Machine-learning estimates, not calculations

Compound  Functional  Remark  Work of separation [J/m²]
α-Ti3SiC2(0001) grown on rhombohedral Cs2O(0001)  surrogate r2SCAN+rVV10  this method failed a lab check: work of separation  0.7
tetragonal CuAu(001) grown on β-Mo2N(001)  surrogate r2SCAN+rVV10  -  3.7
orthorhombic InVO4(010) grown on orthorhombic Ca3SiO(110)  surrogate r2SCAN+rVV10  -  2.1
orthorhombic TiGe2(010) grown on hexagonal LaSeF(10-14)  surrogate r2SCAN+rVV10  this method failed a lab check: work of separation  1
P4/mmm TaRu(101) on R-3m AgScO2(01-12)  surrogate r2SCAN+rVV10  this method failed a lab check: work of separation  2.5
hexagonal MoN(10-10) grown on orthorhombic SiSe2(010)  surrogate r2SCAN+rVV10  this method failed a lab check: work of separation  0.9
Fm-3m ThSe(100) on P6/mmm YCu5(0001)  surrogate r2SCAN+rVV10  -  1.9
I4/mcm CuAl2(101) on Fm-3m RbBr(100)  surrogate r2SCAN+rVV10  this method failed a lab check: work of separation  0.3
tetragonal Ta5Ge3(101) grown on hexagonal Zr3Al3C5(0001)  surrogate r2SCAN+rVV10  -  2.8
cubic CoSi(110) grown on tetragonal CuAlS2(110)  surrogate r2SCAN+rVV10  this method failed a lab check: work of separation  1.1
Rh(111) on Pd-ended PdCoO2(0001) (delafossite structure)  surrogate r2SCAN+rVV10  this method has passed no lab check, and failed one on pairs that react  4.7
Pm-3m FeNi3(110) on Pmmn Cu3Al(100)  surrogate r2SCAN+rVV10  -  3.5
hexagonal Be(0001) grown on cubic LaB6(111)  surrogate r2SCAN+rVV10  -  2.3
orthorhombic Zr3AlN(021) grown on rock-salt HoN(100)  surrogate r2SCAN+rVV10  this method failed a lab check: work of separation  2.5
tetragonal SnO2(100) grown on MoSi2-type OsAl2(001)  surrogate r2SCAN+rVV10  -  3.1
tetragonal CoPt(001) grown on tetragonal Zr2Ni(110)  surrogate r2SCAN+rVV10  -  5.1